amorphous SiO2-Y2O3-TiO2 (molar ratio 62.7:30.7:6.5)
functional: an ML model of a learned potential
mass density (ρ): 3.78 g/cm³

amorphous W57Ta43 oxide
functional: an ML model of a learned potential
mass density (ρ): 5.07 g/cm³